Learned estimates of DFT results for known or invented materials (not first-principles results)

We ran ML-r2SCAN meta-GGA on LaAlHfO5 (space group Pnma) and found that its static permittivity is 17.3.
When the (10-10) face of RbRu2 (space group No. 194) is calculated with an ML model of the study of adsorption in HSE06+D4 (starting from r2SCAN's structures), the adsorption energy of CO by HSE06+D4 is -2.00 eV.